Surrogate-model predictions

Q: What does ML-predicted r2SCAN+rVV10 give for a film of Mo (110) on MgCO3 (10−14) (calcite structure) (remark: this method failed a lab check: a work of adhesion's change between two substrates)?
A: The ideal work of separation (W_sep) is 0.75 J m⁻².

Q: What does ML-predicted r2SCAN+rVV10 give for a film of Ru (0001) on CaZrO3 (001) (orthorhombic perovskite structure) (remark: this method failed a lab check: a work of adhesion's change between two substrates)?
A: The ideal work of separation (W_sep) is 1.72 J m⁻².

Task: estimate the ML-predicted r2SCAN+rVV10 result for a rhombohedral HgIn (11-20)/monoclinic Ni3Sn4 (100) stack.
Answer: separation work 2.09 J m⁻²

Task: estimate the ML-predicted r2SCAN+rVV10 result for a cubic Pd (100)/orthorhombic SrZrO3 (101) stack (remark: this method failed a lab check: work of separation).
Answer: separation work 1.54 J m⁻²